Neural-network predictions for real and hypothetical materials:

compound; symmetry; system; theory; remark; result
CdZnTe2(110)/Pt3Ga interface; -; -; ML-r²SCAN with HSE06 band edges; this method failed a lab check; n-SBH 0.67 eV
Mg2GeO4(110)/NaLuS2(10-14); -; -; ML-r²SCAN+rVV10 with HSE06 band edges; -; valence band offset (Mg2GeO4 relative to NaLuS2) -2.55 eV
AlNbN2; P6_3mc; -; ML-r2SCAN; -; K0 262 GPa
Li4SrAl2N4; P2_1/c; -; ML-r²SCANh; -; static dielectric constant κ 14.3
non-crystalline Ge0.55Hf0.33Si0.12O2; -; -; ML-r²SCAN+rVV10; a learned potential made the glass; Young's modulus E 75 GPa
(10-13)-oriented Pb3Ta2S4 surface; P-3m1; -; ML-PBEsol; -; workfunction 4.12 eV
cubic MgO2; -; magnesium vacancy migration, ion charge: 2, path: the easiest; ML-HSE06 on a learned potential's paths; -; migration energy ΔEm 1.85 eV
non-crystalline Ge0.73Te0.13S0.14; -; -; ML-r²SCAN+rVV10; a learned potential made the glass; mass density 4.94 g/cm³
LuZrSbSe6; P2_1/c; -; ML-HSE06; -; static dielectric constant κ 22.6
(100)-oriented La2RhAu3Ge4 surface; P-4m2; -; ML-r2SCAN; -; surface formation energy 0.93 J/m²
Pd2RuTe2; Ibam; (110) surface; ML-r2SCAN; -; surface formation energy 0.56 J/m²
non-crystalline Ge0.25Te0.42Se0.33; -; -; ML-r²SCAN+rVV10; a learned potential made the glass; formation energy E_f -0.05 eV atom⁻¹
In0.375Ga0.625As0.8125Sb0.1875/In0.5625Al0.4375As0.4375Sb0.5625 heterostructure on InAs0.9375P0.0625(001); -; -; ML-HSE06 + spin-orbit coupling; this method failed a lab check; valence band offset (In0.375Ga0.625As0.8125Sb0.1875 relative to In0.5625Al0.4375As0.4375Sb0.5625) 0.05 eV
SrMgTe2; R-3m; -; ML-r²SCAN+rVV10; without LO-TO splitting; highest optical phonon frequency at Γ 212 cm⁻¹
Sr6Mg4BeZn14Si3S31; P-1; S–Si exchange defect, charge: 0; ML-r²SCAN+rVV10; -; defect formation energy E_form of a closely spaced antisite pair 5.45 eV
CuNi2AsO6; R3; -; ML-r²SCAN+U; -; shear modulus μ 89 GPa
amorphous Ta56Al25Ti19 oxide; -; -; ML-r2SCAN; a learned potential made the glass; total dielectric constant (electronic + ionic) 16.4
AlN(0001)/RhO2 interface; -; -; ML-r²SCAN with HSE06 band edges; this method failed a lab check; n-SBH 3.75 eV
NbCo; P4/mmm; neutral niobium vacancy defect, Nb-rich; ML-r2SCAN; -; E_f 2.42 eV
KC6O3NH2Br2; P-1; (010) surface, from the bulk band edges; ML-HSE06; -; valence band maximum below the vacuum level 5.74 eV
α-Ga2O3(0001)/CoSi interface; -; -; ML-r2SCAN; -; interface energy per unit area 0.71 J/m²
(001)-oriented Th2HfO6 surface; P2/c; from the bulk band edges; ML-HSE06; -; valence band maximum below the vacuum level 6.92 eV
GaAs/Al0.125Ga0.875As0.375Sb0.625 heterostructure on GaAs(001); -; -; ML-HSE06 + spin-orbit coupling; this method failed a lab check; valence band offset (GaAs relative to Al0.125Ga0.875As0.375Sb0.625) -0.75 eV
C2/c Nb2O5(100) on Pm-3m MoSe3(100); -; -; ML-r²SCAN+rVV10 with HSE06 band edges; -; valence band offset (Nb2O5 relative to MoSe3) -2.86 eV